Estimates, from a fitted model

Columns: ML-estimated volume per atom [Å^3]; ML-estimated Young's modulus [GPa]; ML-estimated thermal conductivity [W/(cm K)]; ML-estimated ΔH_f [eV/atom]
SrH5BrO3 11.71 41 0.0132 -1.55
ZnCs14I16 (Pmn21, #31) 48.9 15 0.0062 -1.71
Eu5Si3 28.8 62 0.0155 -0.67
Rb2Ba2B10H2O19 (C2, #5) 12.32 51 0.0189 -2.63
W2SbS2 19.18 110 0.085 -0.46
DySi3Pd2 16.52 180 0.128 -0.80
HoS8Ni6 15.67 120 0.0343 -0.74
ErRb3Ge2O7 17.54 77 0.0155 -2.44
K2N3I 24.1 23 0.0141 -0.56
V2Be0.3Cu2.7H24O12F12 9.20 37 0.0167 -1.55
Ta5RbO13 13.63 140 0.0241 -3.03
Ca2Ce3TeF3 23.6 79 0.0205 -2.73
V2MgLi2BaO8 12.48 110 0.0284 -2.78
AgAs2CrCsO9 15.90 44 0.0118 -1.49
CdH2Pb4N2O2 17.92 42 0.0118 -0.39
NbKGeO5 14.65 110 0.0197 -2.45